Throughout this document, values are a machine-learned model's estimates of what the named functional would produce, not calculations or measurements. Some random noise has been added.

For a single H interstitial held at a dopant-vacancy complex of composition BiV in germanium, the trapping energy (energy released when the neutral cluster binds one more neutral interstitial) at the ML-predicted HSE06 level of theory is 1.8 eV.
Next is NiAl(110) on rhombohedral oxyfluoride-type YOF(0001) with 12.1 O atoms per square nanometre trapped beneath the film (remark: not checked against measurements), where ML-predicted r2SCAN puts the interfacial work of separation at 0.3 J/m2.
The short answer is that the ML-predicted r2SCAN relaxed separation energy per unit area for ZrO2(001) (tetragonal zirconia structure) coated with Ni(111), with 14.2 atoms/nm² of O at the boundary (remark: not checked against measurements) is 0.46 J/m².
In the ML-predicted HSE06 description of a monovacancy with one C and two In substituted in its first shell in silicon, the full dissociation energy (cost of separating the cluster into a vacancy and individual dopants, all neutral) is about 4.10 eV.
Density functional theory with ML-predicted HSE06 puts the binding energy (separated minus paired, all defects neutral) for O on the Si sublattice paired with Pt on the Ge sublattice at nearest-neighbour distance in SiGe, ordered as zinc blende (the real alloy is random) at 1.76 eV.
